Output of a DFT surrogate for possibly hypothetical materials

MnLa<sub>2</sub>O<sub>5</sub> (space group P2<sub>1</sub>/c)
functional: ML-r2SCANh
ε<sub>s</sub>: 21.6

liebenbergite (Ni<sub>2</sub>SiO<sub>4</sub>)
functional: ML-r2SCANh
ε<sub>s</sub>: 7.2

HgCoGeC<sub>2</sub>N<sub>3</sub> (space group P-4)
functional: ML-r2SCAN
ε<sub>s</sub>: 9.5

BrO<sub>2</sub>F<sub>3</sub> (space group Pnma)
functional: ML-r2SCAN and r2SCAN+rVV10
ε<sub>s</sub>: 5.15

BeSe (space group P6<sub>3</sub>mc)
functional: ML-r2SCAN and r2SCAN+rVV10
ε<sub>s</sub>: 7.4

RhMgAgF<sub>6</sub> (space group P312)
functional: ML-r2SCAN+U and HSE06
ε<sub>s</sub>: 5.06

Ti<sub>4</sub>KCsSb<sub>2</sub>O<sub>12</sub> (space group P2<sub>1</sub>/m)
functional: ML-r2SCAN
ε<sub>s</sub>: 13.7

GaPOSe<sub>3</sub> (space group P1)
functional: ML-r2SCAN
ε<sub>s</sub>: 8.3

InBi<sub>2</sub>K<sub>3</sub>S<sub>6</sub> (space group R-3m)
functional: ML-r2SCAN+rVV10
ε<sub>s</sub>: 28.9

SnPtI<sub>2</sub> (space group P-1)
functional: ML-r2SCAN and r2SCAN+rVV10
ε<sub>s</sub>: 17.9

Zn4H4Li2O6 (space group Cc)
functional: ML-r2SCAN and r2SCAN+rVV10
ε<sub>s</sub>: 6.10

PdRb<sub>2</sub>F<sub>6</sub> (space group P-3m1)
functional: ML-r2SCAN
ε<sub>s</sub>: 5.47

Hg4ZrTi3O12 (space group I-4c2)
functional: ML-r2SCAN
ε<sub>s</sub>: 126

CoCsCl<sub>3</sub> (space group P6<sub>3</sub>/mmc)
functional: ML-r2SCAN+U+rVV10 and HSE06
ε<sub>s</sub>: 6.39

HfTaP<sub>3</sub>O<sub>12</sub> (space group I4<sub>1</sub>/a)
functional: ML-r2SCAN
ε<sub>s</sub>: 10.8

Eu<sub>3</sub>RbF<sub>10</sub> (space group Fm-3m)
functional: ML-r2SCAN
ε<sub>s</sub>: 9.2

Ag2AlGaS4 (space group I-4)
functional: ML-r2SCAN
ε<sub>s</sub>: 8.2

CaNd2Ga2O7 (space group Cmc21)
functional: ML-r2SCAN
ε<sub>s</sub>: 20.0

C<sub>17</sub>H<sub>12</sub>ClN<sub>3</sub>O<sub>5</sub> (space group P-1)
functional: ML-r2SCAN
ε<sub>s</sub>: 4.41

Ag2TeBr6 (space group R-3)
functional: ML-r2SCAN and r2SCAN+rVV10
ε<sub>s</sub>: 11.3

SrIn2As2 (space group P2/m)
functional: ML-r2SCAN and r2SCAN+rVV10
ε<sub>s</sub>: 17.9

Cs5Nb2Se4Cl9 (space group Immm)
functional: ML-r2SCAN and r2SCAN+rVV10
ε<sub>s</sub>: 6.13

Zn3BeS4 (space group I-42m)
functional: ML-r2SCAN and r2SCAN+rVV10
ε<sub>s</sub>: 8.4

ZrAl<sub>2</sub>BaO<sub>6</sub> (space group C2/c)
functional: ML-r2SCAN
ε<sub>s</sub>: 11.9